ML-r2SCAN+rVV10 shifted to the HSE06 gap predicts that RbSrLaF6 (P312) has a direct-transition absorption onset at α = 10 × 10⁴ cm⁻¹ of 9.41 eV.
ML-r2SCAN shifted to the HSE06 gap gives KBa2Sb3O10 (P-1) a direct-transition absorption onset at α = 10 × 10⁴ cm⁻¹ of 5.16 eV.
ML-r2SCAN shifted to the HSE06 gap predicts that PdGeF$_{6}$ (R-3, No. 148) has a direct-transition absorption onset at α = 10 × 10⁴ cm⁻¹ of 5.02 eV.
ML-r2SCAN+U shifted to the HSE06 gap gives Gd2NiMnO6 (Fm-3m) a direct-transition absorption onset at α = 10 × 10⁴ cm⁻¹ of 3.52 eV.
ML-r2SCAN shifted to the HSE06 gap predicts that Rb$_{3}$Mg$_{2}$Ta$_{2}$Br$_{2}$F$_{13}$ (P1, No. 1) has a direct-transition absorption onset at α = 10 × 10⁴ cm⁻¹ of 4.72 eV.
ML-r2SCAN+rVV10 shifted to the HSE06 gap predicts that C$_{2}$H$_{12}$F$_{6}$N$_{2}$O$_{6}$As$_{2}$U$_{2}$ (P-1, No. 2) has a direct-transition absorption onset at α = 10 × 10⁴ cm⁻¹ of 5.07 eV.
ML-r2SCAN+U shifted to the HSE06 gap predicts that NbAsO$_{4}$ (I4$_{1}$md, No. 109) has a direct-transition absorption onset at α = 10 × 10⁴ cm⁻¹ of 3.78 eV.
ML-r2SCAN shifted to the HSE06 gap gives Cs$_{2}$Sc$_{2}$Te$_{3}$MoO$_{15}$ (Cc, No. 9) a direct-transition absorption onset at α = 10 × 10⁴ cm⁻¹ of 3.87 eV.
ML-r2SCAN+rVV10 shifted to the HSE06 gap gives C₁₉H₁₆FeOMo (P1) a direct-transition absorption onset at α = 10 × 10⁴ cm⁻¹ of 4.19 eV.
ML-r2SCAN+rVV10 shifted to the HSE06 gap predicts that C$_{14}$H$_{14}$Cl$_{2}$HgN$_{2}$O (P-1, No. 2) has a direct-transition absorption onset at α = 10 × 10⁴ cm⁻¹ of 3.59 eV.
ML-r2SCAN shifted to the HSE06 gap gives SrTiTeO$_{5}$ (C2/c, No. 15) a direct-transition absorption onset at α = 10 × 10⁴ cm⁻¹ of 4.05 eV.
ML-r2SCAN+rVV10 shifted to the HSE06 gap gives CaAuSbSe$_{3}$ (P2$_{1}$/m, No. 11) a direct-transition absorption onset at α = 10 × 10⁴ cm⁻¹ of 1.93 eV.
ML-r2SCAN+rVV10 shifted to the HSE06 gap gives NH$_{4}$CaBr$_{3}$ (P2$_{1}$, No. 4) a direct-transition absorption onset at α = 10 × 10⁴ cm⁻¹ of 6.34 eV.
ML-r2SCAN+U shifted to the HSE06 gap gives V$_{7}$Sb$_{3}$O$_{24}$ (P1, No. 1) a direct-transition absorption onset at α = 10 × 10⁴ cm⁻¹ of 3.18 eV.
ML-r2SCAN shifted to the HSE06 gap predicts that RbZr2(AsO4)3 (R-3c) has a direct-transition absorption onset at α = 10 × 10⁴ cm⁻¹ of 6.79 eV.
ML-r2SCAN+rVV10 shifted to the HSE06 gap gives C$_{24}$H$_{24}$BN (P-3m1, No. 164) a direct-transition absorption onset at α = 10 × 10⁴ cm⁻¹ of 4.28 eV.